compound; space group; case; method; remark; result
N12H10MgO5Se(110) slab; C2/c; from the bulk band edges; ML-r²SCAN+rVV10; -; ionization potential 6.58 eV
MgSb; P63/mmc; (10-10) surface; ML-r2SCAN meta-GGA; -; work function 4.44 eV
germanium monoxide (GeO); Pca21; magnesium atom occupying a germanium lattice site (Mg_Ge), at the chemical potential limit most favorable to the defect; ML-r²SCAN+rVV10 with HSE06 band edges; further charges may be stable; formation energy with Fermi level in mid gap 1.31 eV
Sr2AlGaO5; Imma; -; ML-r2SCAN meta-GGA; -; hole mass 1.07 m_e
GaSb0.0625As0.9375–In0.3125Al0.6875As0.8125P0.1875 heterointerface, pseudomorphic on Zn0.5625Cd0.4375S(001); -; -; ML-HSE06 + spin-orbit coupling; this method failed a lab check; electron barrier from the first layer into the second 0.10 eV
amorphous Ag47Ti29B24 oxide; -; -; ML-r²SCAN with HSE06's shift; "a learned potential made the glass; this method failed a lab check"; predicted Tauc gap 3.44 eV
Cd2Mn2GeTe3Se2; R3m; -; ML-r2SCAN meta-GGA; -; shear modulus 14.5 GPa
Ce2Co3Ge5; Ibam; -; ML-r2SCAN meta-GGA; -; formation energy -0.54 eV per atom
K3SiTe3(001) slab; P21/c; -; ML-r²SCAN+rVV10; -; ionization potential 3.79 eV
Y2ZnP; I41/acd; neutral zinc vacancy (V_Zn), Zn-rich chemical potentials; ML-r2SCAN meta-GGA; -; formation energy 1.24 eV
Sr4Ca4La7NdSe16; Pnma; -; ML-HSE06 hybrid DFT; 4f levels left out; predicted band gap 0.00 eV
Sc10Sn9Ir3Os3W6; I4/m; -; ML-r2SCAN meta-GGA; -; formation energy -0.47 eV per atom